Estimates for ideal, clean interfaces

Formula; Theory; Remark; Work of separation [J/m²]
Hf (10-11) (P6_3/mmc) grown on SrAg5 (0001) (P6/mmm); ML-r²SCAN+rVV10; -; 2.73
InGaSb2 (100) (P-4m2) [zincblende (110)] grown on AgCd2GaS4 (100) (Pmn2_1); ML-r²SCAN+rVV10; -; 0.55
Fddd RuGa2(010) on Cmc21 Zn2PN3(100); ML-r²SCAN+rVV10; -; 1.65
HfS3 (001) (P2_1/m) grown on YTaO4 (001) (P2/c); ML-r²SCAN+rVV10; -; 0.29
Cr3C2 (100) (Pnma) grown on Sr2Ta2O7 (010) (Cmcm); ML-r²SCAN+rVV10; this method failed a lab check: work of separation; 1.94
Fm-3m PtIn2(111) on P63/mmc YSF(0001); ML-r²SCAN+rVV10; this method failed a lab check: work of separation; 0.56
Pm-3m FeNi3(100) on R-3m LiPb(10-11); ML-r²SCAN+rVV10; -; 2.62
LiZn (100) (Fd-3m) grown on NiSi (111) (Pnma); ML-r²SCAN+rVV10; -; 2.63
I-42d CuInSe2(110) on R-3m NaHoS2(10-14); ML-r²SCAN+rVV10; -; 0.54
SiO2 (10-10) (P3_221) grown on ScAlN2 (010) (Pmc2_1) [wurtzite (10-10)]; ML-r²SCAN+rVV10; -; 3.48
TiSb2 (101) (I4/mcm) grown on Bi2GeO5 (100) (Cmc2_1); ML-r²SCAN+rVV10; this method failed a lab check: work of separation; 1.52
Sm2O2S (0001) (P-3m1) grown on La2O3 (0001) (P-3m1); ML-r²SCAN+rVV10; -; 2.15
Fe3Al (110) (Fm-3m) grown on Ge (100) (Fd-3m); ML-r²SCAN+rVV10; this method failed a lab check: work of separation; 2.65
PdCu3 (111) (Pm-3m) grown on Ge2ON2 (010) (Cmc2_1); ML-r²SCAN+rVV10; this method failed a lab check: work of separation; 1.99
IrAs3 (100) (Im-3) grown on CuRhO2 (01-12) (R-3m); ML-r²SCAN+rVV10; -; 1.79
Ta2Te3 (20-1) (C2/m) grown on Ni (100) (Fm-3m); ML-r²SCAN+rVV10; -; 1.5
SrNb6O16 (010) (Amm2) grown on NaInSe2 (01-12) (R-3m); ML-r²SCAN+rVV10; -; 0.87
P6/mmm HfB2(0001) on Pnnm CaCl2(010); ML-r²SCAN+rVV10; this method failed a lab check: work of separation; 1.1
LaMg2 (100) (Fd-3m) grown on AlSb (100) (F-43m); ML-r²SCAN+rVV10; this method failed a lab check: work of separation; 2.42
TbMg (110) (Pm-3m) grown on Pt3Si (110) (C2/m); ML-r²SCAN+rVV10; -; 3.75
Ti3Al (10-10) (P6_3/mmc) grown on IrSi (011) (Pnma); ML-r²SCAN+rVV10; -; 4.16
P-3m1 Ta2C(0001) on P63/mmc Zr(0001); ML-r²SCAN+rVV10; -; 4.79
R-3m HgIn(01-12) on Ibam V6Si5(010); ML-r²SCAN+rVV10; -; 2.03
SrPd2 (111) (Fd-3m) grown on Ac (100) (Fm-3m); ML-r²SCAN+rVV10; -; 1.92